Estimated by a model fitted to DFT

| crystal | theory | remark | ideal work of separation [J/m^2] |
|---|---|---|---|
| Pmc21 AlGaN2(010) [wurtzite (10-10)] on R-3m B6As(01-12) | estimated r²SCAN+rVV10 | - | 2.98 |
| P4₂/n Zr₃Ge(100) on a Fm3̄m cobalt disilicide (110) substrate | estimated r²SCAN+rVV10 | - | 4.21 |
| Fm3̄m silver(111) on an I4/mmm Sr₃Ti₂O₇(001) substrate | estimated r²SCAN+rVV10 | this method failed a lab check: work of separation | 0.7 |
| P-6m2 WN(10-12) on Fm-3m HfC(100) | estimated r²SCAN+rVV10 | - | 3.33 |
| CuAu(101)/lithium oxide (111) stack | estimated r²SCAN+rVV10 | this method failed a lab check: a work of adhesion's change between two substrates | 0.68 |
| Pbcn FeAl3Si2(001) on C2/m Ga2O3(100) | estimated r²SCAN+rVV10 | this method failed a lab check: work of separation | 1.54 |
| Fm3̄m nickel(100) on a Fm3̄m magnesium germanide (111) substrate | estimated r²SCAN+rVV10 | this method failed a lab check: work of separation | 2.25 |
| Fm3̄m Co₂MnSn(111) on a P2₁/c tantalum oxynitride (100) substrate | estimated r²SCAN+rVV10 | this method failed a lab check: work of separation | 2.1 |
| Pnma Ir2Si(001) on I-42d CuInS2(101) | estimated r²SCAN+rVV10 | this method failed a lab check: work of separation | 1.86 |
| P6/mmm zirconium diboride (101̄1) on an I4₁/amd dimolybdenum nitride (001) substrate | estimated r²SCAN+rVV10 | - | 3.66 |
| Pm-3m LaPd3(110) on Fm-3m HfO2(110) | estimated r²SCAN+rVV10 | this method failed a lab check: work of separation | 1.57 |
| Pnma dinickel germanide (001) on a Pn3̄m cuprous oxide (110) substrate | estimated r²SCAN+rVV10 | this method failed a lab check: work of separation | 2.55 |
| I4/mmm TiAl3(112) on R-3m SnSb2Te4(0001) | estimated r²SCAN+rVV10 | this method failed a lab check: work of separation | 1.02 |
| Pm3̄m potassium zinc fluoride (110) on a P4/nmm lanthanum copper oxyselenide (102) substrate | estimated r²SCAN+rVV10 | - | 0.99 |
| I4/mcm copper dialuminide (101) on a P4₂/mnm chromium dioxide (110) substrate | estimated r²SCAN+rVV10 | - | 2.32 |
| I4/mcm ditungsten boride (211) on a P2₁3 zirconium oxysulfide (110) substrate | estimated r²SCAN+rVV10 | this method failed a lab check: work of separation | 2.09 |
| Im3̄m tantalum(100) on a P2₁/c hafnium oxide (111) substrate | estimated r²SCAN+rVV10 | this method failed a lab check: work of separation | 2 |
| Pa3̄ copper disulfide (100) on a P3̄m1 silver subfluoride (101̄0) substrate | estimated r²SCAN+rVV10 | - | 0.88 |
| C2/c SrAl4O7(001) on Pm-3m RbCaF3(110) | estimated r²SCAN+rVV10 | - | 1.97 |
| ruthenium aluminide (110)/yttrium disilicate (110) stack | estimated r²SCAN+rVV10 | this method failed a lab check: a work of adhesion's change between two substrates | 1.15 |
| Cmcm chromium monoboride (010) on a Fm3̄m calcium sulfide (100) substrate | estimated r²SCAN+rVV10 | this method failed a lab check: work of separation | 1.38 |
| Cc Cu₂SiSe₃(010) on a Fd3̄m lanthanum zirconate (110) substrate | estimated r²SCAN+rVV10 | - | 0.95 |
| Pm3̄m HfRu(111) on a P6₃/mmc BaAgP(112̄0) substrate | estimated r²SCAN+rVV10 | this method failed a lab check: work of separation | 2.54 |
| Fd3̄m MgRh₂O₄(100) on an I4/mmm Ba₂ZnN₂(001) substrate | estimated r²SCAN+rVV10 | - | 2.88 |